Task: estimate the ML-HSE06 result for BaBiGaO$_{4}$ (P2$_{1}$/m).
Answer: predicted band gap 4.23 eV

Task: estimate the ML-HSE06 result for Sr$_{3}$Tb$_{4}$O$_{9}$ (R32) (remark: 4f levels left out).
Answer: predicted band gap 4.87 eV

Task: estimate the ML-HSE06 result for Na3VO4 (R-3).
Answer: predicted band gap 5.58 eV

Task: estimate the ML-HSE06 result for Ta3TiNbGe3O4 (Pn-3m).
Answer: predicted band gap 0.00 eV

Task: estimate the ML-HSE06 result for ZnAgO$_{2}$F$_{2}$ (R3).
Answer: predicted band gap 1.74 eV

Task: estimate the ML-HSE06 result for AgVF$_{5}$ (C2/c).
Answer: predicted band gap 2.77 eV

Q: What does ML-evGW0 give for HfTi2O6 (C2/c)?
A: The predicted band gap is 5.21 eV.

Task: estimate the ML-HSE06 result for RbCu$_{3}$Al$_{4}$O$_{8}$ (R$\bar{3}$m).
Answer: predicted band gap 3.36 eV

Q: What does ML-HSE06 give for Rb$_{2}$LiCe$_{2}$SiBr$_{5}$ (Cm)?
A: The predicted band gap is 1.48 eV.

Q: What does ML-HSE06 give for Ca2NiZn2P3 (P63/mmc)?
A: The predicted band gap is 0.00 eV.

Task: estimate the ML-GW (G₀W₀@r²SCAN) result for Ba$_{2}$CrN$_{3}$ (P$\bar{1}$).
Answer: predicted band gap 1.42 eV

Q: What does ML-HSE06 give for UNb$_{5}$Sn$_{3}$O$_{13}$ (C2/m)?
A: The predicted band gap is 0.08 eV.

Task: estimate the ML-HSE06 result for Li$_{2}$CaBe$_{2}$GeTe$_{2}$ (R$\bar{3}$m).
Answer: predicted band gap 0.76 eV

Task: estimate the ML-HSE06 result for BaSnSeS (P6$_{3}$mc).
Answer: predicted band gap 1.17 eV

Task: estimate the ML-HSE06 result for ZrSnRuGa (F$\bar{4}$3m).
Answer: predicted band gap 0.00 eV

Task: estimate the ML-HSE06 result for C$_{4}$H$_{10}$FNO (P$\bar{1}$).
Answer: predicted band gap 7.49 eV

Task: estimate the ML-HSE06 result for LiBiTi$_{2}$O$_{6}$ (P31m).
Answer: predicted band gap 3.95 eV

Task: estimate the ML-HSE06 result for Ac2BrF5 (Immm).
Answer: predicted band gap 6.70 eV

Task: estimate the ML-HSE06 result for Eu$_{3}$MgNb$_{2}$O$_{9}$ (P$\bar{3}$m1).
Answer: predicted band gap 0.84 eV

Q: What does ML-HSE06 give for SrZrGe2O7 (C2)?
A: The predicted band gap is 5.85 eV.

Q: What does ML-HSE06 give for Hf(SO3)2 (R32)?
A: The predicted band gap is 5.41 eV.

Task: estimate the ML-HSE06+D3 result for SnIrSe (Pbca).
Answer: predicted band gap 1.05 eV

Task: estimate the ML-G0W0 with spin-orbit coupling result for Zn$_{4}$InAlAs$_{2}$Se$_{4}$ (C2).
Answer: predicted band gap 2.09 eV

Q: What does ML-GW (G₀W₀@HSE06) give for BaPa2NbZn2F21 (P3m1)?
A: The predicted band gap is 8.90 eV.

Q: What does ML-HSE06 give for Ga2S3 (P-3m1)?
A: The predicted band gap is 1.44 eV.

Q: What does ML-HSE06 give for B$_{3}$CeO$_{4}$I$_{4}$ (Pmm2)?
A: The predicted band gap is 3.46 eV.

Task: estimate the ML-GW (G₀W₀@r²SCAN) result for Si$_{4}$S$_{8}$Se (P1).
Answer: predicted band gap 3.98 eV

Task: estimate the ML-HSE06 result for Mg9Ta4Cu2Pt9 (Cmcm).
Answer: predicted band gap 0.00 eV

Q: What does ML-HSE06 give for Sr$_{7}$CaAs$_{5}$H (P31c)?
A: The predicted band gap is 1.80 eV.

Q: What does ML-HSE06 give for La$_{6}$GeSe$_{3}$S$_{2}$ (C2/m)?
A: The predicted band gap is 0.00 eV.

Task: estimate the ML-HSE06 result for Sr2Y4MgS6O (P4mm).
Answer: predicted band gap 0.00 eV

Task: estimate the ML-HSE06 result for P$_{2}$H$_{3}$KN$_{8}$O$_{2}$ (P$\bar{1}$).
Answer: predicted band gap 6.00 eV